Approximate values from a learned model for known or invented materials (not calculations).

ML-r²SCAN + spin-orbit coupling predicts that In7S10 [R32, rhombohedral] has a valence-band spin-splitting energy of 1.6 meV.
ML-r²SCAN + spin-orbit coupling predicts that Ga4MgO7 [C2/c, monoclinic] has a valence-band spin-splitting energy of 0.0 meV.
ML-r²SCAN + spin-orbit coupling predicts that BiAuF6 [Fm-3m, cubic] has a valence-band spin-splitting energy of 0.0 meV.
ML-r²SCAN + spin-orbit coupling predicts that Al4ZnAs4Se [Pmn21, orthorhombic] has a valence-band spin-splitting energy of 0.1 meV.
ML-r²SCAN + spin-orbit coupling predicts that sodium hexafluoroniobate(V) [R-3, rhombohedral] has a valence-band spin-splitting energy of 0.0 meV.
ML-r²SCAN + spin-orbit coupling gives Bi2Se3O16Pt2 [C2/c, monoclinic] a valence-band spin-splitting energy of 0.0 meV.
ML-r²SCAN + spin-orbit coupling predicts that C4H10BaN2O5 [P21] has a valence-band spin-splitting energy of 0.0 meV.
ML-r²SCAN + spin-orbit coupling gives MgTl3K3Br8 [R-3m, rhombohedral] a valence-band spin-splitting energy of 0.0 meV.
ML-r²SCAN + spin-orbit coupling gives TiO5Te [C2/c, monoclinic] a valence-band spin-splitting energy of 0.0 meV.
ML-r²SCAN + spin-orbit coupling gives CeTl3F7 [Cm, monoclinic] a valence-band spin-splitting energy of 4.8 meV.
ML-r²SCAN + spin-orbit coupling gives Rb4La3S14 [C2/c] a valence-band spin-splitting energy of 0.0 meV.
ML-r²SCAN + spin-orbit coupling predicts that NaTaC2O6 [R-3, rhombohedral] has a valence-band spin-splitting energy of 0.0 meV.
ML-r²SCAN + spin-orbit coupling predicts that Cd2CaAg2S4 [Cm, monoclinic] has a valence-band spin-splitting energy of 0.2 meV.
ML-r²SCAN + spin-orbit coupling gives C13H17YO3 [P-1] a valence-band spin-splitting energy of 0.0 meV.
ML-r²SCAN + spin-orbit coupling predicts that carbon diselenide [Pnma, orthorhombic] has a valence-band spin-splitting energy of 0.0 meV.
ML-r²SCAN + spin-orbit coupling predicts that InScLa2S6 [R3, rhombohedral] has a valence-band spin-splitting energy of 0.6 meV.
ML-r²SCAN + spin-orbit coupling gives LaSeRh [P21/c] a valence-band spin-splitting energy of 0.0 meV.
ML-r²SCAN + spin-orbit coupling predicts that C12H12F3NO3Se [P1] has a valence-band spin-splitting energy of 0.4 meV.
ML-r²SCAN + spin-orbit coupling gives C12H12F3NO3S [P1, triclinic] a valence-band spin-splitting energy of 0.0 meV.
ML-r²SCAN + spin-orbit coupling gives SrLiTl2F5 [Cmc21, orthorhombic] a valence-band spin-splitting energy of 1.2 meV.
ML-r²SCAN + spin-orbit coupling predicts that C3S8 [P-1, triclinic] has a valence-band spin-splitting energy of 0.0 meV.
ML-r²SCAN + spin-orbit coupling predicts that CdB2Te4 [I-4, tetragonal] has a valence-band spin-splitting energy of 6.3 meV.
ML-r²SCAN + spin-orbit coupling gives InScY2S6 [R3, rhombohedral] a valence-band spin-splitting energy of 0.5 meV.
ML-r²SCAN + spin-orbit coupling gives C16H17NSi [P21/m, monoclinic] a valence-band spin-splitting energy of 0.0 meV.